Surrogate-model predictions

Q: What does ML-predicted HSE give for Ta on Zn's site next to interstitial Ga in InGaZnO4 (P2/m) (an ordered alloy)?
A: The association energy ((Ta(Zn)–Ga(i))^4+ from Ta(Zn)^3+ + Ga(i)^+, energy released on pairing) is -0.94 eV.

Task: estimate the estimated HSE result for Mn at an interstitial site complexed with Ni at an interstitial site in diamond cubic Si (Fd-3m).
Answer: association energy (neutral defects, energy released on pairing) 0.34 eV

Q: What does ML-predicted HSE give for Mg on W's site next to Ti on W's site in 2H-WS2 (P63/mmc)?
A: The association energy ((Mg(W)–Ti(W))^0 from Mg(W)^0 + Ti(W)^0, energy released on pairing) is 0.65 eV.

Q: What does estimated HSE give for H at an interstitial site complexed with Li at an interstitial site in anatase (TiO2)?
A: The association energy (neutral defects, energy released on pairing) is -0.02 eV.

Q: What does ML-predicted HSE give for N at an interstitial site complexed with Ni at an interstitial site in cubic Sc2O3 (Ia-3)?
A: The association energy (neutral defects, energy released on pairing) is 1.91 eV.

Task: estimate the estimated HSE result for a substitutional Al impurity at the Mo site complexed with a substitutional Cl impurity at the S site in molybdenite (MoS2) (P63/mmc).
Answer: association energy ((Al(Mo)–Cl(S))^0 from Al(Mo)^- + Cl(S)^+, energy released on pairing) 1.02 eV

Task: estimate the ML-estimated HSE result for a substitutional Zr impurity at the Mg site complexed with C at an interstitial site in MgO (Fm-3m).
Answer: association energy ((Zr(Mg)–C(i))^2+ from Zr(Mg)^2+ + C(i)^0, energy released on pairing) 0.66 eV

Task: estimate the ML-predicted HSE result for a substitutional Hf impurity at the Ge site complexed with Ni at an interstitial site in rutile GeO2 (P42/mnm).
Answer: association energy (E_F at midgap, energy released on pairing) 0.11 eV

Task: estimate the ML-estimated HSE result for As on C's site next to Cl on C's site in 4H-SiC (P63mc).
Answer: association energy (neutral defects, energy released on pairing) 0.59 eV

Task: estimate the surrogate HSE result for a substitutional Se impurity at the As site complexed with O at an interstitial site in zinc-blende GaAs.
Answer: association energy ((Se(As)–O(i))^+ from Se(As)^+ + O(i)^0, energy released on pairing) 0.11 eV

Q: What does ML-HSE give for a substitutional Nb impurity at the Si site complexed with F at an interstitial site in alpha-quartz SiO2?
A: The association energy ((Nb(Si)–F(i))^2- from Nb(Si)^- + F(i)^-, energy released on pairing) is -0.03 eV.

Q: What does estimated HSE give for H at an interstitial site complexed with Li at an interstitial site in ordered Hf0.5Zr0.5O2 (Pc) (ordered mixed crystal)?
A: The association energy (neutral defects, energy released on pairing) is 2.93 eV.